Estimates, from a fitted model

# ML-estimated Debye temperature Θ_D [K]; ML-estimated highest optical phonon frequency [meV]; ML-estimated thermal conductivity [W m⁻¹ K⁻¹]; ML-estimated enthalpy of formation ΔH_f [eV/atom]; ML-estimated melting point [K]
MnPd3Ta3Te16 = 160, 28, 9, -0.35, 1100
Cu1.08Pd0.837Pt0.093As0.99 = 220, 30, 9, -0.27, 1000
CdNb4Ru = 330, 35, 17, -0.09, 1800
Bi3Rb6Sr = 120, 16, 0.57, -0.59, 990
Ti1.7Ni2Sn1.3 = 350, 34, 4.7, -0.50, 1600
B2Ru3Sc = 450, 79, 23, -0.51, 2300
Cu2Sn = 290, 27, 90, -0.05, 960
YPdGa = 250, 25, 14, -0.9, 1500